{"compound": "GaN(0001)–HfNi2Ga interface", "method": "ML-r2SCAN with HSE06 band edges", "remark": "this method failed a lab check", "φ_Bn [eV]": 0.59}
{"compound": "Rb4Ti9TcO22", "space_group": "P1", "method": "ML-r2SCAN meta-GGA", "average electron effective mass [m0]": 17.4}
{"compound": "Ni5MgSb", "space_group": "P4/mmm", "method": "ML-r2SCAN meta-GGA", "resistivity ρ at 300 K [uOhm cm]": 16.6}
{"compound": "Ta2Fe7", "space_group": "Fmmm", "method": "ML-r2SCAN meta-GGA", "plasma energy [eV]": 3.21}
{"compound": "rhombohedral Pt3Te4(0001)/X1-La2SiO5(100) interface", "method": "ML-r2SCAN+rVV10", "remark": "this method failed a lab check", "interfacial work of separation [J m⁻²]": 0.39}
{"compound": "CsLaSSe", "space_group": "R3m", "method": "ML-r2SCAN+rVV10", "estimated electronic band gap [eV]": 2.57}
{"compound": "amorphous SiO2/HfO2 gate stack with 75% P–25% Sn oxide dipole layer", "method": "ML-r2SCAN meta-GGA", "remark": "a learned potential made the glass; this method failed a lab check; the HfO2 is largely crystalline", "threshold voltage shift [V]": -0.425}
{"compound": "CaZrAs2Rh2", "space_group": "I4/mmm", "method": "ML-r2SCAN meta-GGA", "resistivity ρ at 300 K [uOhm cm]": 65}